| Formula | Space group | Case | Method | Remark | Result |
|---|---|---|---|---|---|
| monoclinic YSO | C2/c | one silicon and one yttrium atom with their lattice sites swapped, charge: 0 | ML-DFT (r2SCAN) | - | antisite pair formation energy (nearby sites) 4.8 eV |
| interface of GaSb<sub>0.875</sub>As<sub>0.125</sub> with Sn<sub>0.0625</sub>Ge<sub>0.9375</sub>, strained to Cd<sub>0.625</sub>Mg<sub>0.375</sub>S (110) | - | - | ML-HSE06 with spin–orbit coupling | this method failed a lab check | barrier height for electrons going from GaAs<sub>0.125</sub>Sb<sub>0.875</sub> to Ge<sub>0.9375</sub>Sn<sub>0.0625</sub> -0.5 eV |
| Ge<sub>0.89</sub>Sc<sub>0.11</sub>O<sub>1.945</sub> glass | - | - | ML-hybrid DFT (HSE06) | a learned potential made the glass | predicted E<sub>gap</sub> (incl. tail states) 4.8 eV |
| hexagonal ZrAlCdCu<sub>4</sub>Ag | P6<sub>3</sub>/mmc | - | ML-DFT (r2SCAN) | - | predicted band gap E<sub>g</sub> 0.0 eV |
| amorphous Sb32Te30Ga38 | - | - | ML-r²SCAN+rVV10 | a learned potential made the glass | Young's modulus E 40 GPa |
| 2L-VI<sub>2</sub> | - | - | ML-r²SCAN+rVV10 | this method failed a lab check | work of separation 0.21 J/m^2 |
| monoclinic Nb<sub>7</sub>Al<sub>7</sub>HPt<sub>5</sub> | C2/m | - | ML-DFT (r2SCAN) | - | shear elastic modulus 97 GPa |
| triclinic CsKLiInF<sub>6</sub> | P-1 | - | ML-HSEsol | - | predicted band gap E<sub>g</sub> 7.7 eV |
| Si<sub>0.92</sub>Ba<sub>0.08</sub>O<sub>x</sub>N<sub>y</sub> glass (N/(N+O) = 0.32) | - | - | ML-DFT (r2SCAN) | a learned potential made the glass | static dielectric constant 6.3 |
| fluorite-type SrF<sub>2</sub>(110)/Ni(111) interface | - | - | ML-r²SCAN+rVV10 with HSE06 band edges | - | electron injection barrier 4.0 eV |
| rhombohedral Yb<sub>3</sub>Pt<sub>4</sub> | R-3 | - | ML-DFT (r2SCAN) | - | Drude plasma frequency 1.9 eV |
| Ho5Zn5Cr6Ge12 | Cmmm | - | ML-DFT (LDA) | - | formation energy from the elements -0.4 eV per atom |
| Ge<sub>32</sub>Sb<sub>42</sub>Te<sub>26</sub> glass | - | - | ML-r²SCAN+rVV10 | a learned potential made the glass | Young's modulus E 34 GPa |
| Pb4ZrTiO12 | P21/c | - | ML-r²SCAN+rVV10, without spin-orbit coupling, averaged at 300 K, over all directions | - | average hole effective mass 3 m_0 |
| Al(110)–ML WSSe (S side down) interface | - | - | ML-r²SCAN+rVV10 | - | ideal work of separation (unrelaxed) 0.6 J/m^2 |
| monoclinic Mg<sub>2</sub>MnSe<sub>3</sub> | Cc | - | ML-r²SCAN+rVV10, quasi-harmonic to first order | - | mean linear thermal expansion coefficient at 300 K from r2SCAN 5 ppm/K |
| (311) orthorhombic tin(IV) selenide surface | Aem2 | - | ML-DFT (r2SCAN) | - | ionization potential 5.9 eV |
| KLuO2 | R32 | (21-31) surface | ML-DFT (r2SCAN) | - | surface energy γ 0.9 J/m^2 |
| amorphous Si58Al42 oxynitride with 19% N | - | - | ML-DFT (r2SCAN) | a learned potential made the glass | static dielectric constant 6.5 |
| Zr<sub>3</sub>Cu<sub>4</sub>Si<sub>2</sub>/H-terminated diamond(111) interface | - | - | ML-r²SCAN with HSE06 band edges | this method failed a lab check | electron injection barrier 4.7 eV |
| orthorhombic InS(100) deposited on hexagonal MoS<sub>2</sub>(0001) | - | - | ML-r²SCAN+rVV10 with HSE06 band edges | - | barrier height for holes going from InS to MoS<sub>2</sub> -1.5 eV |
| Sc3RhO6 | R-3 | - | ML-r²SCAN+rVV10 | - | incompressibility 195 GPa |
| (31-1) monoclinic ZrAl surface | C2/m | - | ML-DFT (r2SCAN) | - | surface energy γ 1.7 J/m^2 |
| ML WSe<sub>2</sub> channel with an amorphous Si<sub>0.9</sub>Ca<sub>0.1</sub>O<sub>1.9</sub> dielectric | - | - | ML-r²SCAN with hybrid band edges | a learned potential made the glass; this method failed a lab check | conduction-edge offset (Si<sub>0.9</sub>Ca<sub>0.1</sub>O<sub>1.9</sub> relative to WSe<sub>2</sub>) 2.1 eV |
| (001) orthorhombic Zr<sub>3</sub>CO<sub>4</sub> surface | Cmcm | - | ML-DFT (r2SCAN) | - | ionization potential 5.0 eV |
| orthorhombic MgOs<sub>2</sub>Te<sub>2</sub> | Ibam | - | ML-DFT (r2SCAN) | - | formation energy from the elements 0.0 eV per atom |
| amorphous Hf51Si36Sr13 oxide | - | - | ML-DFT (r2SCAN) | a learned potential made the glass | static dielectric constant 11 |
| tetragonal gadolinium tantalate | I4<sub>1</sub>md | - | ML-r²SCAN+rVV10 | - | average electron effective mass 1.8 m_0 |
| tetragonal YHf<sub>6</sub>Ru<sub>4</sub>Al | P4/mmm | - | ML-DFT (r2SCAN) | - | Drude plasma frequency 2.7 eV |
| (10-1) triclinic K<sub>2</sub>Rb<sub>6</sub>ScMnO<sub>19</sub> surface | P-1 | - | ML-r²SCAN+rVV10 | - | ionization potential 3.6 eV |
| orthorhombic Sc<sub>6</sub>Mn<sub>2</sub>In | Immm | - | ML-DFT (r2SCAN) | - | Drude plasma frequency 1.5 eV |
| orthorhombic YSn<sub>2</sub> | Cmmm | - | ML-DFT (r2SCAN) | - | bulk resistivity at room temperature 23 uOhm cm |